Output of a DFT surrogate.

We ran ML-DFT-r2SCAN on SiScO4 (Cmmm) and found that its estimated gap slope with log volume is -1.30 eV.
When C8H7N3O3 (Cc) is calculated with ML-r2SCAN+rVV10, the estimated gap slope with log volume is 1.16 eV.
We ran ML-DFT-r2SCAN on ThZr2GeO8 (C2) and found that its estimated gap slope with log volume is -2.29 eV.
When LaOsTaO6 (P-31c) is calculated with ML-r2SCAN+U, the estimated gap slope with log volume is 0.23 eV.
When RbLa2CoO6 (P21/c) is calculated with ML-r2SCAN+U, the estimated gap slope with log volume is 0.73 eV.
We ran ML-r2SCAN+U+rVV10 on C2H12Cu2N2O10P2 (P21/c) and found that its estimated gap slope with log volume is 0.29 eV.
We ran ML-DFT-r2SCAN on LaInWO6 (P-31c) and found that its estimated gap slope with log volume is -1.05 eV.
We ran ML-DFT-r2SCAN on Cu2Mn3O8 (C2/m) and found that its estimated gap slope with log volume is -0.18 eV.
When Ca6Zn3Ir6Pb14O32 (R-3m) is calculated with ML-DFT-r2SCAN, the estimated gap slope with log volume is 1.48 eV.
We ran ML-r2SCAN+U on Ni3PtO5 (Pm) and found that its estimated gap slope with log volume is -0.30 eV.
We ran ML-DFT-r2SCAN on Ta5GaHgO15 (R3m) and found that its estimated gap slope with log volume is -5.30 eV.
When Sr2MgSi2O7 (P-421m) is calculated with ML-DFT-r2SCAN, the estimated gap slope with log volume is -4.75 eV.
We ran ML-r2SCAN+rVV10 on InPS3 (Cmc21) and found that its estimated gap slope with log volume is 1.83 eV.
We ran ML-r2SCAN+rVV10 on Sr2ScInSe5 (Cmc21) and found that its estimated gap slope with log volume is 1.21 eV.
We ran ML-r2SCAN+rVV10 on Ga30Sn7Se29S (Pa-3) and found that its estimated gap slope with log volume is -2.04 eV.
We ran ML-r2SCAN+U+rVV10 on Sn2WF8 (C2/m) and found that its estimated gap slope with log volume is 0.94 eV.
We ran ML-DFT-r2SCAN on Mg4ZrN4 (P-1) and found that its estimated gap slope with log volume is -1.94 eV.
We ran ML-r2SCAN+rVV10 on N7H8O2Li (P321) and found that its estimated gap slope with log volume is 0.72 eV.
We ran ML-r2SCAN+rVV10 on Y4Mg3Zn9As12 (R-3) and found that its estimated gap slope with log volume is 0.72 eV.
When Sr2MgGe2O7 (C2/c) is calculated with ML-DFT-r2SCAN, the estimated gap slope with log volume is -3.53 eV.
When RuOBr2 (Immm) is calculated with ML-r2SCAN+rVV10, the estimated gap slope with log volume is 0.67 eV.
We ran ML-DFT-r2SCAN on NaHS2O7 (P21/c) and found that its estimated gap slope with log volume is -1.85 eV.
When tychite (Na6Mg2(CO3)4(SO4)) is calculated with ML-DFT-r2SCAN, the estimated gap slope with log volume is -4.12 eV.
We ran ML-r2SCAN+rVV10 on C10H14CdN8O2 (P-1) and found that its estimated gap slope with log volume is 1.18 eV.